# Approximate values from a learned model for real and hypothetical materials (not simulated directly)

ML-r2SCAN with HSE06 band edges run on RhSi/β-Ga₂O₃(100) interface (remark: this method failed a lab check) finished: electron barrier = 0.43 eV
ML-r2SCAN with HSE06 band edges run on TiS/α-Ga₂O₃(0001) interface (remark: this method failed a lab check) finished: electron barrier = 0.18 eV